Al₃GaN₄ in Cm
functional: ML-r2SCAN
average phonon frequency: 505 cm^-1

SMg₂ScO₆ in P1̄
functional: ML-r2SCAN
average phonon frequency: 434 cm^-1

Co₃N in Pnma
functional: ML-r2SCAN
average phonon frequency: 271 cm^-1

Bi₇In₄Ta₂₁S₄₇ in P6̄2m
functional: ML-r2SCAN
average phonon frequency: 219 cm^-1